## Al3Mo on amorphous SiO2
ML-DFT-r2SCAN results
remark: a learned potential made the glass; this method failed a lab check
effective work function (EWF): 4.0 eV

## a-ZrO2–largely disordered MgNi interface
ML-DFT-r2SCAN results
remark: a learned potential made the glass; this method failed a lab check
effective work function (EWF): 3.6 eV

## a-HfO2–W3N interface, interfacial oxygen 2 nm⁻²
ML-DFT-r2SCAN results
remark: a learned potential made the glass; this method failed a lab check
effective work function (EWF): 4.2 eV

## AlMo on amorphous SiO2
ML-DFT-r2SCAN results
remark: a learned potential made the glass; this method failed a lab check
effective work function (EWF): 4.0 eV

## Fe3La on amorphous Al2O3
ML-DFT-r2SCAN results
remark: a learned potential made the glass; this method failed a lab check
effective work function (EWF): 3.5 eV

## PtZr on amorphous Al2O3
ML-DFT-r2SCAN results
remark: a learned potential made the glass; this method failed a lab check
effective work function (EWF): 3.9 eV

## a-ZrO2–crystalline Sc3WN4 interface
ML-DFT-r2SCAN results
remark: a learned potential made the glass; this method failed a lab check
effective work function (EWF): 3.5 eV

## a-ZrO2–crystalline Ca3AgN4 interface
ML-DFT-r2SCAN results
remark: a learned potential made the glass; this method failed a lab check
effective work function (EWF): 3.7 eV

## Re3Mn on amorphous HfO2
ML-DFT-r2SCAN results
remark: a learned potential made the glass; this method failed a lab check
effective work function (EWF): 4.1 eV

## a-Al2O3–PbCo interface
ML-DFT-r2SCAN results
remark: a learned potential made the glass; this method failed a lab check
effective work function (EWF): 4.2 eV

## a-Al2O3–crystalline ScVN2 interface
ML-DFT-r2SCAN results
remark: a learned potential made the glass; this method failed a lab check
effective work function (EWF): 3.6 eV

## a-Al2O3–crystalline IrMo interface
ML-DFT-r2SCAN results
remark: a learned potential made the glass; this method failed a lab check
effective work function (EWF): 4.8 eV